# Neural-network predictions for possibly hypothetical materials

Calculations on a (120) slab of Ra2Cd3Fe3Pt7 (No. 25) with ML-r²SCAN+rVV10 yield a surface energy of 1.2 J m-2. Calculations on the (001) surface of K2SnBr4 (P21212) with ML-r²SCAN+rVV10 yield a surface energy of 0.2 J m-2. With ML-r²SCAN+U+rVV10, we obtain for the (100) surface of NiPt12O16 (P-1) a surface energy of 1.6 J m-2. With ML-DFT-r2SCAN, we obtain for a (0001) slab of Na2TbCoB8 (No. 166) a surface energy of 0.6 J m-2. With ML-DFT-r2SCAN, we obtain for a (10-1) slab of Ba8Hg3CdSe12 (No. 1) a surface energy of 0.4 J m-2. With ML-DFT-r2SCAN, we obtain for the (170) surface of Zr3S (Cmcm) a surface energy of 1.6 J m-2. Calculations on a (001) slab of TaCrYSi3 (No. 99) with ML-DFT-PBEsol yield a surface energy of 1.8 J m-2. With ML-DFT-r2SCAN, we obtain for the (101) surface of ZnBe3Se4 (C2) a surface energy of 0.5 J m-2. With ML-r²SCAN+rVV10, we obtain for a (112) slab of GeSi2Te5 (No. 63) a surface energy of 0.2 J m-2. With ML-DFT-r2SCAN, we obtain for a (20-1) slab of K3ScTe3 (No. 12) a surface energy of 0.2 J m-2. Calculations on the (212) surface of ScZr2Sb (P42/mmc) with ML-DFT-r2SCAN yield a surface energy of 1.3 J m-2. Calculations on the (101) surface of SbAs (Pbam) with ML-DFT-r2SCAN yield a surface energy of 0.2 J m-2. Calculations on a (111) slab of Sc2CuAl2 (No. 12) with ML-DFT-r2SCAN yield a surface energy of 1.4 J m-2. Calculations on the (10-11) surface of Ta3Nb2Si3 (P63/mcm) with ML-DFT-r2SCAN yield a surface energy of 2.5 J m-2. With ML-DFT-r2SCAN, we obtain for the (113) surface of SnAuIrGa2 (P4/nmm) a surface energy of 0.9 J m-2. With ML-DFT-r2SCAN, we obtain for a (10-1) slab of Mg2GaSnN (No. 11) a surface energy of 0.7 J m-2.